ML-DFT-HSE06 gives a-GeTaLaON (17.7 at.% Ge, 10.4 at.% Ta, 6.6 at.% La, 52.8 at.% O and 12.4 at.% N) (remark: a learned potential made the glass) an estimated band gap (tail states included) of 3.93 eV.
ML-DFT-HSE06 gives a-SiTaON (19.8 at.% Si, 13.7 at.% Ta, 51.9 at.% O and 14.6 at.% N) (remark: a learned potential made the glass) an estimated band gap (tail states included) of 3.52 eV.
ML-DFT-r2SCAN gives a-SiLaSrON (14.7 at.% Si, 14.7 at.% La, 10.4 at.% Sr, 56.5 at.% O and 3.6 at.% N) (remark: a learned potential made the glass) an estimated band gap (tail states included) of 3.67 eV.
ML-DFT-HSE06 gives amorphous Mg63Sb37 oxide (remark: a learned potential made the glass) an estimated band gap (tail states included) of 4.03 eV.
ML-DFT-HSE06 predicts that amorphous Si24Se55S21 (remark: a learned potential made the glass) has an estimated band gap Eg excluding band-tail states of 2.91 eV.
ML-DFT-HSE06 gives amorphous Sb84Ta16 oxide (remark: a learned potential made the glass) an estimated band gap (tail states included) of 3.60 eV.
ML-r2SCAN+D3 predicts that a-Te-S-Ge (29 at.% S and 9 at.% Ge, balance Te) (remark: a learned potential made the glass) has an estimated band gap Eg excluding band-tail states of 1.05 eV.
ML-DFT-r2SCAN predicts that amorphous aluminum yttrium silicon oxide (Y/(Al+Y+Si) = 0.39, Si/(Al+Y+Si) = 0.09) (remark: a learned potential made the glass) has an estimated band gap (tail states included) of 4.31 eV.
ML-DFT-r2SCAN gives amorphous Y43Si39Ta18 oxynitride with 19% N (remark: a learned potential made the glass) an estimated band gap (tail states included) of 3.29 eV.
ML-DFT-HSE06 predicts that a-SiLaScON (20.4 at.% Si, 16.5 at.% La, 2.4 at.% Sc, 44.4 at.% O and 16.4 at.% N) (remark: a learned potential made the glass) has an estimated band gap (tail states included) of 4.32 eV.
ML-r2SCAN+D3 gives a-Te-Se-Ge-Ga-As (21 at.% Se, 13 at.% Ge, 11 at.% Ga and 9 at.% As, balance Te) (remark: a learned potential made the glass) an estimated band gap Eg excluding band-tail states of 1.11 eV.
ML-DFT-HSE06 gives a-Se-Ge-Sb (10 at.% Ge and 9 at.% Sb, balance Se) (remark: a learned potential made the glass) an estimated band gap Eg excluding band-tail states of 2.03 eV.
ML-DFT-HSE06 predicts that a-Se-Si-As-Ga (20 at.% Si, 12 at.% As and 11 at.% Ga, balance Se) (remark: a learned potential made the glass) has an estimated band gap Eg excluding band-tail states of 2.49 eV.
ML-DFT-r2SCAN gives a-SiTaON (30.7 at.% Si, 3.8 at.% Ta, 55.1 at.% O and 10.5 at.% N) (remark: a learned potential made the glass) an estimated band gap (tail states included) of 2.82 eV.
ML-DFT-r2SCAN predicts that amorphous silicon yttrium titanium oxide (Y/(Si+Y+Ti) = 0.35, Ti/(Si+Y+Ti) = 0.09) (remark: a learned potential made the glass) has an estimated band gap (tail states included) of 3.47 eV.
ML-DFT-r2SCAN predicts that amorphous Sr54Al36Si10 oxide (remark: a learned potential made the glass) has an estimated band gap (tail states included) of 3.69 eV.